According to ML-r²SCAN, UCuCa2S5 [Cmc21, #36] has a m_e* of 8.7 m0.
According to ML-r²SCAN, ordered Ba0.5Sr0.5V2N4 [P-31m, #162] has a m_e* of 2.10 m0.
At the ML-r2SCAN+rVV10 level, C10H8Br2N2OSeV [P-1, #2] shows a m_e* of 9.8 m0.
According to ML-r²SCAN, NaCaCrH6 [Pn-3] has a m_e* of 1.24 m0.
At the ML-r²SCAN level, MgCa2O3 [P63/mmc, #194] shows a m_e* of 0.65 m0.
At the ML-r2SCAN+U level, CrCs2As3O10 [Cm, #8] shows a m_e* of 2.50 m0.
According to ML-r2SCAN+rVV10, HfSeS [P21/m, #11] has a m_e* of 0.61 m0.
At the ML-r²SCAN level, RbSr2Nb3O10 [P4/mmm] shows a m_e* of 0.45 m0.
At the ML-r2SCAN+rVV10 level, Ga2TlKI4 [P2/m, #10] shows a m_e* of 0.33 m0.
According to ML-r2SCAN+U, UCs2SbO6 [Fm-3m, #225] has a m_e* of 1.63 m0.
At the ML-r2SCAN+U level, 8H-TaCrBa2O6 shows a m_e* of 1.28 m0.
At the ML-r²SCAN level, Li8Ca5MgSi4N12 [C2/m] shows a m_e* of 0.89 m0.
At the ML-r²SCAN level, ordered In1.5Ga0.5O3 [R-3, #148] shows a m_e* of 0.215 m0.
At the ML-r²SCAN level, Al3BiTe3 [R-3m, #166] shows a m_e* of 0.39 m0.
At the ML-r2SCAN+rVV10 level, C6H9BrN4O [P-1] shows a m_e* of 5.7 m0.
According to ML-r2SCAN+rVV10, In2Ca2S5 [P-3m1, #164] has a m_e* of 0.237 m0.
At the ML-r²SCAN level, Ba2CuTeO6 [I4/mmm] shows a m_e* of 2.60 m0.
At the ML-r2SCAN+D4, without spin-orbit coupling level, K2SiS4 [Immm, #71] shows a m_e* of 1.30 m0.
According to ML-r2SCAN+U, Ag4Cu2AsP2O12 [P-1, #2] has a m_e* of 15.6 m0.
At the ML-r2SCAN+U level, CoZnF5 [C2/c, #15] shows a m_e* of 21.2 m0.
According to ML-r²SCAN, BaAgCuF6 [P2/m] has a m_e* of 8.5 m0.
According to ML-r2SCAN+rVV10, Si6H7FClP [P-1] has a m_e* of 1.27 m0.
According to ML-r2SCAN+rVV10, SrCd3Br8 [R-3m] has a m_e* of 0.33 m0.
At the ML-r2SCAN+U+rVV10 level, CrCs3Br6 [P21/c, #14] shows a m_e* of 9.1 m0.